a Rb$_{4}$P$_{2}$O$_{7}$(10$\bar{1}$1) slab [P6$_{3}$/mmc] was studied in ML-r2SCAN, where its ionization potential (IP) equals 4.0 eV.
Within ML-r2SCAN+rVV10, Mo$_{2}$CuBiO$_{8}$ [C2/m] is found to have an effective mass of electrons of 1.4 m_0.
Within ML-r2SCAN, Li$_{3}$P$_{11}$ [I4/m] is found to have a static dielectric constant ε$_{0}$ of 10.
Within ML-r2SCAN+U, the (10-11) surface of VSiF7 [P-3] (from the bulk band edges) is found to have an ionization potential (IP) of 8.7 eV.
Sr$_{2}$AgSbO$_{2}$ [P6$_{3}$/mmc] was studied in ML-r2SCAN, where its formation energy equals -1.9 eV per atom.
Within ML-r2SCAN, a Ca$_{4}$Cd$_{2}$Si$_{2}$PbO$_{12}$(210) slab [Pnma] is found to have an ionization potential (IP) of 5.6 eV.
Within ML-r2SCAN, YBa$_{3}$B$_{9}$O$_{18}$ [P6$_{3}$/m] is found to have a bulk elastic modulus of 61 GPa.
Au$_{2}$Ti$_{2}$Ba [P3$_{1}$] was studied in ML-HSE06, where its estimated energy band gap equals 0.0 eV.